ML estimates (not first-principles results):

trigonal Ga3Nb2Ti4 (P-3m1) was studied in ML-r2SCAN, where its mean linear thermal expansion at 300 K equals 8.9 ppm/K.

Within ML-r2SCAN+rVV10, cubic In4Sb3P (P-43m) is found to have a mean linear thermal expansion at 300 K of 5.3 ppm/K.

Within ML-r2SCAN, TiBi (P63/mmc) is found to have a mean linear thermal expansion at 300 K of 10.3 ppm/K.

Within ML-r2SCAN+rVV10, CuGaS2 (I-42d) is found to have a mean linear thermal expansion at 300 K of 8.9 ppm/K.